CaMgO$_{2}$ (space group Pnma, #62), (100) surface, from the bulk band edges by ML-hybrid DFT (HSE06) => VBM depth below vacuum 6.2 eV
Sc$_{2}$CrMo$_{2}$O$_{12}$ (space group Fmm2, #42) by ML-r2SCAN0 => low-frequency dielectric constant 9
NO$_{4}$Cl (space group P$\bar{4}$3m, #215) by ML-rev-vdW-DF2 => E$_{form}$ -0.1 eV atom⁻¹
KOs(PO$_{4}$)$_{2}$ (space group R$\bar{3}$, #148), (10$\bar{1}$1) surface by ML-DFT (r2SCAN) => VBM depth below vacuum 6.4 eV
Ir$_{2}$Mg$_{2}$Zn$_{5}$ (space group P$\bar{1}$, #2) by ML-DFT (r2SCAN) => E$_{form}$ -0.3 eV atom⁻¹
amorphous SiAlTiYO$_{x}$ (Si:Al:Ti:Y = 39:23:21:17) by ML-r2SCAN with HSE06's shift (remark: a learned potential made the glass; this method failed a lab check) => estimated Tauc gap energy E$_{T}$ 4.6 eV
ScCo on 4H-SiC(0001) by ML-r2SCAN with HSE06 band edges (remark: this method failed a lab check) => n-type barrier height 1.3 eV
KInSbH (space group R3m, #160) by ML-r2SCAN+rVV10 => estimated electronic band gap 1.2 eV
ordered Mg$_{0.75}$Zn$_{0.25}$Ga (space group C2/m, #12) by ML-DFT (r2SCAN) => ħω_p 7.4 eV
Ge$_{0.71875}$Si$_{0.28125}$/Ge$_{0.4375}$Si$_{0.5625}$, pseudomorphic on GaAs(110) by ML-HSE06 + SOC (remark: this method failed a lab check) => CBO (second layer relative to the first layer) -0.2 eV
ordered Hf$_{0.5}$Ti$_{0.5}$O$_{2}$ (space group I4$_{1}$/a, #88) by ML-hybrid DFT (HSE06) => ion-clamped dielectric constant 4.9
NiInW$_{2}$O$_{8}$ (space group P1, #1) by ML-r2SCAN+U and HSE06 => low-frequency dielectric constant 18
CrZnGa$_{2}$ (space group Pc, #7) by ML-DFT (r2SCAN) => estimated electronic band gap 0.0 eV
AsP (space group F-43m), As migration by the vacancy mechanism, charge: 3, path: the easiest by ML-r2SCAN+rVV10 on a learned potential's paths => E$_{m}$ 0.8 eV
Sr3AlWN5 (space group Cmcm) by ML-r2SCANh => E$_{form}$ -1.2 eV atom⁻¹
Na2CaIn2CuF14 (space group C2/c) by ML-DFT (r2SCAN) => conduction-band effective mass 23 mₑ
Tl in Ag at 750 K by ML-DFT (r2SCAN) => intergranular segregation free energy -0.2 eV
I4/mmm VNi$_{3}$ (101)/P2$_{1}$/m TiS$_{3}$ (001) by ML-r2SCAN+rVV10 with HSE06 band edges (remark: this method failed a lab check) => n-type barrier height 0.0 eV
ZnNiSb (space group P6$_{3}$/mmc, #194), $\mathrm{Vac_{Ni}}$[0] center, Ni-rich by ML-DFT (r2SCAN) => defect formation energy 0.2 eV
Ag$_{2}$BeSiS$_{4}$ (space group Pc, #7), (010) surface by ML-DFT (r2SCAN) => VBM depth below vacuum 6.2 eV
GaSb/Al$_{0.5625}$In$_{0.4375}$As, pseudomorphic on InP(001) by ML-HSE06 + SOC (remark: this method failed a lab check) => CBO (second layer relative to the first layer) -0.3 eV
La3ZnCdNi10 (space group Fm-3m) by ML-DFT (r2SCAN) => estimated electronic band gap 0.0 eV
AgScS$_{2}$ (space group R$\bar{3}$m, #166) by ML-DFT (r2SCAN) => low-frequency dielectric constant 17
Ho$_{2}$Se$_{2}$S (space group C2/m, #12), (10$\bar{1}$) surface, from the bulk band edges by ML-DFT (r2SCAN) (remark: 4f levels left out) => VBM depth below vacuum 5.6 eV